Machine-learning estimates, not calculations

monoclinic HfO2, W on Hf's site next to interstitial Mn
functional: estimated HSE06
energy lowering upon pairing, W_Hf(0) + Mn_i(0) → W_Hf–Mn_i(0): 0.54 eV

β-Ga2O3 (C2/m), complex of Na substituting for Ga and one C atom in place of a host O atom at nearest-neighbour separation
functional: surrogate HSE06
pair binding energy (C_O(+1) + Na_Ga(-2) → C_O–Na_Ga(-1)): 1.37 eV